Estimated by a model fitted to DFT

the interface between Li(110) and olivine-structured BeAl2O4(100) was studied in estimated r²SCAN+rVV10 (remark: this method failed a lab check: a work of adhesion's change between two substrates), where its ideal work of separation (W_sep) equals 2.08 J/m^2.

trigonal Ho2O2Se(01-11) covered by PbFCl-type CaHBr(001) was studied in estimated r²SCAN+rVV10, where its separation work equals 0.3 J/m^2.

Within estimated r²SCAN+rVV10, bcc Li(111) covered by tetragonal Hf3Si2(100) is found to have a separation work of 2.1 J/m^2.

Im-3m Ta(111) on P-3m1 BaMg2Bi2(0001) was studied in estimated r²SCAN+rVV10 (remark: this method failed a lab check: work of separation), where its separation work equals 2.58 J/m^2.

Within estimated r²SCAN+rVV10, tetragonal HfH2(101) covered by trigonal TiTe2(0001) is found to have a separation work of 0.81 J/m^2.

Fm-3m SrS(100) on P42/mnm GeO2(110) was studied in estimated r²SCAN+rVV10, where its separation work equals 0.72 J/m^2.

Within estimated r²SCAN+rVV10, the interface between Ru(0001) and Ca-terminated orthorhombic perovskite-structured CaTiO3(010) (remark: this method failed a lab check: a work of adhesion's change between two substrates) is found to have an ideal work of separation (W_sep) of 1.11 J/m^2.

Within estimated r²SCAN+rVV10, cubic SiC2N4(100) covered by tetragonal CuAu(001) (remark: this method failed a lab check: work of separation) is found to have a separation work of 1.67 J/m^2.

tetragonal XeF2(101) covered by tetragonal CuAu(001) was studied in estimated r²SCAN+rVV10 (remark: this method failed a lab check: work of separation), where its separation work equals 2.62 J/m^2.

Within estimated r²SCAN+rVV10, orthorhombic ThS2(001) covered by cubic La(111) (remark: this method failed a lab check: work of separation) is found to have a separation work of 1.77 J/m^2.

face-centered cubic Ni(111) covered by cubic HfB12(111) was studied in estimated r²SCAN+rVV10, where its separation work equals 5.4 J/m^2.

Within estimated r²SCAN+rVV10, cubic BaMoO3(111) covered by 413 MAX phase AlTi4N3(0001) is found to have a separation work of 3.16 J/m^2.

cubic Li2Te(111) covered by orthorhombic BaCu2Se2(001) was studied in estimated r²SCAN+rVV10, where its separation work equals 0.53 J/m^2.

Within estimated r²SCAN+rVV10, tetragonal ZrO2(100) covered by tetragonal MoO2(100) (remark: this method failed a lab check: work of separation) is found to have a separation work of 1.17 J/m^2.

cubic Lu2Ti2O7(100) covered by cubic MgTe2(100) was studied in estimated r²SCAN+rVV10, where its separation work equals 0.89 J/m^2.

Within estimated r²SCAN+rVV10, Fm-3m Co(111) on R-3m Ti8C5(01-12) is found to have a separation work of 3.78 J/m^2.